Estimated by a model fitted to DFT

## scandium dodecaboride (110) (Fm-3m)/Sr2ZnN2(001) (I4/mmm) interface
ML-estimated r2SCAN+rVV10 results
remark: this method failed a lab check: work of separation
work of separation: 1.81 J/m^2

## rubidium tetrafluoroaluminate (001) (P4/mbm)/barium hexafluorogermanate (10-10) (R-3m) interface
ML-estimated r2SCAN+rVV10 results
work of separation: 0.15 J/m^2

## TbHg(100) (Pm-3m)/PdCu3(111) (Pm-3m) interface
ML-estimated r2SCAN+rVV10 results
work of separation: 3.06 J/m^2

## TiAlN2(001) (P4/mmm) [rock salt (100)]/silicon carbide (100) (F-43m) interface
ML-estimated r2SCAN+rVV10 results
remark: this method failed a lab check: work of separation
work of separation: 3.84 J/m^2